Values estimated by a neural network (not simulated directly):

We ran ML-r2SCAN meta-GGA on the (010) surface of MoIrAs [Pnma] and found that its workfunction is 4.70 eV.
We ran ML-r2SCAN with HSE06's shift on amorphous Nb₁₁S₄₅Sb₁₈Si₂₆ (remark: a learned potential made the glass; this method failed a lab check) and found that its predicted optical gap E_opt from Tauc extrapolation is 1.26 eV.
We ran ML-r2SCAN with HSE06 band edges on the F(O) defect in BaZrO₃ [I4/mcm] (remark: further charges may be stable) and found that its (+/0) CTL above the VBM is 4.72 eV.
We ran ML-HSE06 hybrid DFT on interstitial Ta in ScTaO4 [P2/c] (remark: further charges may be stable) and found that its (+/0) CTL above the VBM is 4.57 eV.
We ran ML-r2SCAN meta-GGA on cubic Sr₂MgWO₆ and found that its low-frequency dielectric constant is 24.5.
When NiGa₆Sn₅ [Cmmm] is calculated with ML-r2SCAN meta-GGA, the ωp is 7.37 eV.
We ran ML-r2SCAN+U on Na2CdZn2O4 [C2/m] and found that its predicted band gap is 1.32 eV.
When a film of crystalline CdRh on a-Al₂O₃, with 2 O/nm² at the interface is calculated with ML-r2SCAN meta-GGA (remark: a learned potential made the glass; this method failed a lab check), the effective workfunction Φ_eff is 5.22 eV.